Approximate values: calculated results with some random noise added.

Checked the approximate r2SCAN (VASP, relaxed, force limit: 0.01) dopant segregation energy referenced to the bulk for the C dopant in a void of the amorphous Ti$_{0.33}$Si$_{0.67}$ contact layer on Si (sample 4, site 1, no neighboring atoms) and got -0.2 eV.
Method: approximate HSE06 + spin-orbit coupling; property: dopant segregation energy referenced to the bulk; structure: Sb for Si in plane 2 (site 4, with 2 Ti and 3 Si as neighbours) at a contact of amorphous Ti0.50Si0.50 on Si, sample 23; value: -1.51 eV.
Note on substitutional As on Si site 2 (2 Ge and 2 Si neighbors) in layer 3 of the a-Ti$_{0.50}$(Si,Ge)0.50/Si$_{0.5}$Ge$_{0.5}$ interface (sample 12): dopant segregation energy referenced to the bulk with approximate r2SCAN (Ansatz, on VASP's structure, k points: 4, spin orbit: False) is -0.56 eV.
The dopant segregation energy referenced to the bulk that approximate r2SCAN (VASP, relaxed, force limit: 0.01) assigns to As for Si in plane 1 (site 1, with 1 Co and 3 Si as neighbours) at a contact of amorphous Co0.50Si0.50 on Si, sample 2 is about -0.7 eV.
Approximate r2SCAN (Ansatz, unrelaxed) | As_Si at the a-Ti$_{0.50}$Si$_{0.50}$/Si contact (plane 2, site 1, 4 Si neighbours, wide sample 3) | dopant segregation energy referenced to the bulk | -0.5 eV
The approximate HSE06 + spin-orbit coupling data give the dopant segregation energy referenced to the bulk for the Ge-site Al impurity in the amorphous overlayer of the Ti$_{0.50}$(Si,Ge)0.50/Si$_{0.5}$Ge$_{0.5}$ contact (wide sample #3, site #15, neighbors Ti ×6, Ge ×1, Si ×1) as -0.2 eV.
With approximate r2SCAN (VASP, relaxed, k points: 6), the dopant segregation energy referenced to the bulk for Ga for Si in plane 4 (site 1, with 2 Ge and 2 Si as neighbours) at a contact of amorphous Ti0.62(Si,Ge)0.38 on Si0.5Ge0.5, sample 1 is -0.36 eV.
The dopant segregation energy referenced to the bulk for the Sn-doped a-Ti$_{0.33}$Si$_{0.67}$/Si contact (sample 4, dopant on Si site 2 in plane 2, with 4 Si neighbors), according to approximate HSE06 + spin-orbit coupling, is 0.1 eV.
For the dopant segregation energy referenced to the bulk for P for Si in plane 5 (site 3, with 1 Ge and 3 Si as neighbours) at a contact of amorphous Ti0.50(Si,Ge)0.50 on Si0.5Ge0.5, wide sample 3, the approximate HSE06 + spin-orbit coupling value is about -0.78 eV.
For the dopant segregation energy referenced to the bulk for Sb_Si at the a-Ti$_{0.62}$(Si,Ge)0.38/Si$_{0.5}$Ge$_{0.5}$ interface (sample 1, layer 1, site 4, nearest neighbors: 2 Ti, 3 Ge), the approximate r2SCAN (VASP, relaxed, spin orbit: False) value is -1.24 eV.
Applied to a-Ti$_{0.62}$(Si,Ge)0.38/Si$_{0.5}$Ge$_{0.5}$ interface model 2 with Al_Ge in plane 3 (site 4, first shell of 3 Ge and 1 Si), approximate HSE06 (Ansatz, unrelaxed, k points: 2) gives the dopant segregation energy referenced to the bulk as -0.6 eV.
For a system consisting of Al for Si in the film (site 4, with 6 Ti, 2 Ge and 2 Si as neighbours) at a contact of amorphous Ti0.62(Si,Ge)0.38 on Si0.5Ge0.5, sample 4, the approximate r2SCAN (VASP, relaxed, k points: 4) dopant segregation energy referenced to the bulk is about 0.0 eV.
The table lists the approximate HSE06 + spin-orbit coupling dopant segregation energy referenced to the bulk for Sb for Si in plane 2 (site 1, with 4 Si as neighbours) at a contact of amorphous Mo0.33Si0.67 on Si, sample 4 as about -0.73 eV.
Using approximate r2SCAN (VASP, relaxed), we find that the dopant segregation energy referenced to the bulk for Sn-doped a-Ti$_{0.50}$Si$_{0.50}$/Si contact sample 9 (dopant on Si site 4, layer 2, coordination: 2 Ti + 4 Si) is -0.5 eV.
We consider S-doped a-Ti$_{0.50}$Si$_{0.50}$/Si contact sample 1 (dopant on Si site 1, layer 1, coordination: 2 Ti + 4 Si), for which the approximate r2SCAN (VASP, relaxed) dopant segregation energy referenced to the bulk is -1.82 eV.
